Learned estimates of DFT results (not simulated directly)

## PdSiSnSr (#160)
ML-DFT-r2SCAN results
shear modulus G: 26.6 GPa

## Cr(110)–ML GaS interface
ML-r²SCAN+rVV10 with HSE06 band edges results
remark: this method failed a lab check
n-type SBH: 0.86 eV